Output of a DFT surrogate:

We ran ML-r2SCAN meta-GGA on rhombohedral NaAgIn2S4 (space group R-3m, rhombohedral) and found that its average electron effective mass is 0.28 mₑ.

When tetragonal Lu2O2(SeO4) (space group I-42m, tetragonal) is calculated with ML-r2SCAN meta-GGA, the average electron effective mass is 0.56 mₑ.

We ran ML-r2SCAN meta-GGA on monoclinic NpHfN2Te (space group P21/m, monoclinic) and found that its average electron effective mass is 6.4 mₑ.

When monoclinic SrV2O2F8 (space group C2/m, monoclinic) is calculated with ML-r2SCAN+rVV10, the average electron effective mass is 14.6 mₑ.

We ran ML-HSE06 with spin-orbit coupling where it matters, over all directions on tetragonal ordered Cd0.5Zn0.5TiP2 (space group I-4, tetragonal) (carriers: electrons) and found that its average electron effective mass is 0.72 mₑ.

We ran ML-r2SCAN meta-GGA on cubic Ba3Al2O5Br2 (space group I213, cubic) and found that its average electron effective mass is 0.42 mₑ.

When orthorhombic BiAuO2 (space group Pnma, orthorhombic) is calculated with ML-r2SCAN meta-GGA, the average electron effective mass is 0.51 mₑ.

We ran ML-r2SCAN meta-GGA on monoclinic KGe(SO4)F (space group P21, monoclinic) and found that its average electron effective mass is 1.27 mₑ.

We ran ML-r2SCAN meta-GGA on monoclinic MgB2C3 (space group C2/c, monoclinic) and found that its average electron effective mass is 0.48 mₑ.

We ran ML-r2SCAN meta-GGA on Zr2MoO4(AsO4)2 (space group P-3c1) and found that its average electron effective mass is 2.9 mₑ.

When CsK3Rb2Po3Se12 (space group P1) is calculated with ML-r2SCAN+rVV10, the average electron effective mass is 0.60 mₑ.

We ran ML-r2SCAN+rVV10 on orthorhombic CaGeS2 (space group Pnma, orthorhombic) and found that its average electron effective mass is 0.46 mₑ.

When orthorhombic RaLu2Se4 (space group Pnma, orthorhombic) is calculated with ML-r2SCAN meta-GGA, the average electron effective mass is 0.45 mₑ.

We ran ML-r2SCAN+rVV10 on monoclinic K3PaU2As6 (space group C2/c, monoclinic) and found that its average electron effective mass is 12.0 mₑ.

We ran ML-r2SCAN meta-GGA on Zr31SbO64 (space group I-4m2) and found that its average electron effective mass is 3.9 mₑ.

When monoclinic AgRhGeO4 (space group P2/m, monoclinic) is calculated with ML-r2SCAN meta-GGA, the average electron effective mass is 0.61 mₑ.